Neural-network predictions (not simulated directly):

Al2In3Ga15Pd20 (space group R3)
functional: ML-r2SCAN
intraband plasma frequency: 4.28 eV